Surrogate-model predictions for known or invented materials (not simulated directly)

We ran an ML model of a dielectric-dependent hybrid+SOC on Ba0.5Pb0.5Hf0.25Ti0.75O3/LaAl0.5Sc0.5O3 on La0.5Y0.5ScO3(001) (remark: this method failed a lab check) and found that its CBM of LaAl$_{0.5}$Sc$_{0.5}$O$_3$ relative to Ba$_{0.5}$Pb$_{0.5}$Hf$_{0.25}$Ti$_{0.75}$O$_3$ is 2.89 eV.

When Sb on Sc's site in ScMgSbTe [P63mc] is calculated with ML-r2SCAN+rVV10 with HSE06 band edges (remark: further charges may be stable), the trap level E$_t$ − E$_v$ (0/+1) is 0.29 eV.

When Ga2(HAsO3)3 [P63/m] is calculated with ML-DFT (r2SCAN), the static dielectric constant ε$_0$ is 6.22.

We ran ML-r2SCAN+rVV10 on RbO(013) [Immm] on top of MgF$_2$(100) [P4$_2$/mnm] (remark: this method failed a lab check) and found that its W$_{sep}$ is 0.24 J m⁻².

When W3Ni on amorphous Al2O3 is calculated with ML-DFT (r2SCAN) (remark: a learned potential made the glass), the unrelaxed work of separation is 2.23 J m⁻².

When Nb$_3$Cu$_2$Pb$_2$ [Cmmm, #65] is calculated with ML-DFT (r2SCAN), the estimated bandgap is 0.00 eV.

When the (102) facet of Lu$_3$CoGe$_4$Ru$_3$ [I4/mmm, #139] is calculated with an ML model of the study of adsorption in HSE06 (starting from r2SCAN's structures), the HCOO adsorption energy (HSE06) is -3.24 eV.

We ran ML-r2SCAN+rVV10 on a-Si–Al–B–O (18.5 at.% Si, 13.1 at.% Al, 4.7 at.% B and 63.7 at.% O) (remark: a learned potential made the glass) and found that its formation energy is -2.96 eV atom⁻¹.

We ran ML-DFT (r2SCAN) on Ca3IO6 [R-3] and found that its CBM effective mass is 1.75 m_0.

We ran ML-r2SCAN+rVV10 with HSE06 band edges on $\mathrm{B_{i}}$ in CdAlPSe [R3m, #160] (optimal growth conditions for forming the defect) (remark: further charges may be stable) and found that its defect formation enthalpy with the Fermi energy at midgap is 4.33 eV.

We ran ML-r2SCAN+rVV10 with HSE06 band edges on the MoS$_2$ monolayer/IrTe$_2$ interface (remark: this method failed a lab check) and found that its E$_c$ − E$_F$ at the interface is 0.79 eV.

We ran an ML model of a learned potential on a-Si–Ta–O (29.5 at.% Si, 3.3 at.% Ta and 67.2 at.% O) and found that its density ρ is 2.68 g/cm^3.

We ran ML-r2SCAN+U+rVV10 and PBEsol+U on SeInI$_3$ [Pnma, #62] and found that its static dielectric constant ε$_0$ is 12.0.

We ran ML-r2SCAN with HSE06 band edges on $\mathrm{Va_{S}}$ in Nb$_2$Zn$_2$Ga$_4$S$_{13}$ [I-4, #82] (optimal growth conditions for forming the defect) (remark: further charges may be stable) and found that its defect formation enthalpy with the Fermi energy at midgap is 1.80 eV.

We ran an ML model of a dielectric-dependent hybrid+SOC on the β-(Al$_x$Ga$_{1-x}$)$_2$O$_3$ (x = 0.625)/β-Ga$_2$O$_3$ interface grown on β-Ga$_2$O$_3$(−201) (remark: this method failed a lab check) and found that its VBM of β-Al$_{1.25}$Ga$_{0.75}$O$_3$ relative to β-Ga$_2$O$_3$ is -0.26 eV.

We ran ML-r2SCAN+U on the (10-2) facet of PuZrF$_7$ [P2$_1$, #4] (from the bulk band edges) and found that its ionisation energy is 6.20 eV.

We ran ML-r2SCAN+rVV10 with HSE06 band edges on Pnma SrHfO3(010) on F-43m BN(100) and found that its VBM of SrHfO$_3$ relative to BN is -1.89 eV.

When the (100) surface of NaHf3Ta3TlC4 [P-43m] is calculated with ML-DFT (r2SCAN), the E$_{vac}$ − E$_F$ is 3.22 eV.

We ran ML-r2SCAN+rVV10 with HSE06 band edges on monolayer antimonene on ZrSiS (remark: this method failed a lab check) and found that its E$_c$ − E$_F$ at the interface is 1.28 eV.

When DyNiSb(110) [F-43m] on top of MgS(100) [Fm-3m] is calculated with ML-r2SCAN+rVV10 (remark: this method failed a lab check), the W$_{sep}$ is 0.79 J m⁻².

We ran ML-PBEsol+SOC on HfZr5B2N5 [P-3m1] and found that its electrical resistivity at 300 K is 24.1 μΩ-cm.

When Ag(111)/LiGaO$_2$(100) is calculated with ML-r2SCAN+rVV10 (remark: this method failed a lab check), the W$_{sep}$ is 1.28 J m⁻².

When the (111) facet of Mo$_2$GaF$_8$ [C2/m, #12] (from the bulk band edges) is calculated with ML-hybrid DFT (HSE06), the ionisation energy is 6.46 eV.

We ran ML-hybrid DFT (HSE06) on MgZnSn$_2$As$_2$P$_2$ [C2, #5] and found that its optical permittivity ε$_{opt}$ is 9.6.